Neural-network predictions for materials that may not exist.

ML-r2SCAN run on Sr2C (space group #227) finished: bulk elastic modulus = 26.7 GPa
ML-r2SCAN+U and HSE06 run on Na3V2CuO10 (space group #88) finished: εs = 9.5